## In0.5Al0.5As/In0.75Al0.25As interface, coherently strained to (110)-oriented InP
ML-HSE06 + SOC results
remark: this method failed a lab check
electron barrier from the first layer into the second: -0.28 eV

## Si0.09375Ge0.90625/Si0.90625Sn0.09375 on Al0.8125Ga0.1875As(110)
ML-HSE06 + SOC results
remark: this method failed a lab check
electron barrier from the first layer into the second: -0.32 eV

## In0.125Al0.3125Ga0.5625As/Zn0.75Mg0.25S0.1875Se0.8125 interface, coherently strained to (001)-oriented In0.5Al0.5As
ML-HSE06 + SOC results
remark: this method failed a lab check
electron barrier from the first layer into the second: 0.17 eV

## Al0.1875Ga0.8125As0.5625Sb0.4375/GaAs interface, coherently strained to (110)-oriented Ge
ML-HSE06 + SOC results
remark: this method failed a lab check
electron barrier from the first layer into the second: -0.09 eV

## In0.1875Al0.125Ga0.6875P/Al0.875Ga0.125As0.3125P0.6875 on In0.0625Ga0.9375P(001)
ML-HSE06 + SOC results
remark: this method failed a lab check
electron barrier from the first layer into the second: -0.39 eV

## Zn0.75Mg0.25S0.625Se0.375/GaAs0.8125P0.1875 interface, coherently strained to (001)-oriented InP
ML-HSE06 + SOC results
remark: this method failed a lab check
electron barrier from the first layer into the second: -0.35 eV

## In0.6875Al0.0625Ga0.25As/InP interface, coherently strained to (001)-oriented AlAs0.6875Sb0.3125
ML-HSE06 + SOC results
remark: this method failed a lab check
electron barrier from the first layer into the second: 0.32 eV

## In0.1875Al0.8125As/AlAs interface, coherently strained to (001)-oriented GaAs0.5P0.5
ML-HSE06 + SOC results
remark: this method failed a lab check
electron barrier from the first layer into the second: -0.03 eV

## In0.125Al0.4375Ga0.4375N/Al0.625Ga0.375N interface, coherently strained to (10−10)-oriented GaN
ML-HSE06 + SOC results
remark: this method failed a lab check
electron barrier from the first layer into the second: 0.54 eV

## GaAs0.0625Sb0.9375/In0.5625Ga0.4375As0.375Sb0.625 on In0.875Ga0.125As0.1875P0.8125(110)
ML-HSE06 + SOC results
remark: this method failed a lab check
electron barrier from the first layer into the second: -0.33 eV

## Al0.1875Ga0.8125N/In0.375Ga0.625N interface, coherently strained to (0001)-oriented GaN
ML-HSE06 + SOC results
remark: this method failed a lab check
electron barrier from the first layer into the second: -1.17 eV

## In0.6875Ga0.3125As0.125P0.875/GaAs interface, coherently strained to (001)-oriented InAs
ML-HSE06 + SOC results
remark: this method failed a lab check
electron barrier from the first layer into the second: -0.18 eV